# Approximate values from a learned model for real and hypothetical materials

Calculations on Nb and Mg on each other's sites in Nb3Mg3Te (space group Fd-3m) (charge: 0) with ML-r2SCAN meta-GGA yield a site-exchange energy for two neighboring atoms of 1.32 eV.

With ML-r2SCAN meta-GGA, we obtain for the Cr–Ir antisite pair in CrIr3 (space group Pm-3m, #221) (charge: 0) a site-exchange energy for two neighboring atoms of 0.99 eV.

With ML-r2SCAN+rVV10, we obtain for the Sn–Se antisite pair in Mg2Sn2Se6 (space group R-3, #148) (charge: 0) a site-exchange energy for two neighboring atoms of 4.03 eV.

Calculations on the Ru–Ag antisite pair in Ru2AgGe (space group Amm2, #38) (charge: 0) with ML-r2SCAN meta-GGA yield a site-exchange energy for two neighboring atoms of 0.21 eV.

Calculations on Pt and Ga on each other's sites in CoPtGa2O6 (space group Ibca) (charge: 0) with ML-r2SCAN meta-GGA yield a site-exchange energy for two neighboring atoms of 0.81 eV.

Calculations on Ca and Ge on each other's sites in CaGe (space group Cmcm) (charge: 0) with ML-r2SCAN meta-GGA yield a site-exchange energy for two neighboring atoms of 4.68 eV.

Calculations on the Fe–Si antisite pair in ZrFeSi (space group Pnma, #62) (charge: 0) with ML-r2SCAN meta-GGA yield a site-exchange energy for two neighboring atoms of 2.61 eV.

With ML-r2SCAN+rVV10, we obtain for the Ba–Al antisite pair in Ba4Mg2AlAs5 (space group Cmce, #64) (charge: 0) a site-exchange energy for two neighboring atoms of 3.46 eV.

Calculations on Ni and Sr on each other's sites in SrNi2V2O8 (space group R-3) (charge: 0) with ML-r2SCAN meta-GGA yield a site-exchange energy for two neighboring atoms of 3.40 eV.

Calculations on the Al–Ti antisite pair in Ti2AlN (space group R3m, #160) (charge: 0) with ML-r2SCAN meta-GGA yield a site-exchange energy for two neighboring atoms of 2.64 eV.

Calculations on Al and Si on each other's sites in Sr10Al9Ga6Si3As2 (space group I4/mmm) (charge: 0) with ML-r2SCAN meta-GGA yield a site-exchange energy for two neighboring atoms of 0.67 eV.

With ML-r2SCAN+rVV10, we obtain for the Pt–S antisite pair in platinum disulfide (space group R-3m, #166) (charge: 0) a site-exchange energy for two neighboring atoms of 3.45 eV.

Calculations on the Au–Zn antisite pair in MgPdAuZn (space group F-43m, #216) (charge: 0) with ML-r2SCAN meta-GGA yield a site-exchange energy for two neighboring atoms of 0.26 eV.

Calculations on Al and In on each other's sites in InAl3N4 (space group Pmn21) (charge: 0) with ML-r2SCAN meta-GGA yield a site-exchange energy for two neighboring atoms of 0.25 eV.

Calculations on the Bi–Ge antisite pair in Bi2Ge2Te5 (space group R3m, #160) (charge: 0) with ML-r2SCAN+rVV10 yield a site-exchange energy for two neighboring atoms of -0.15 eV.

With ML-r2SCAN+rVV10, we obtain for the Ba–Sr antisite pair in Na3BaSr2Sb3 (space group Amm2, #38) (charge: 0) a site-exchange energy for two neighboring atoms of 0.13 eV.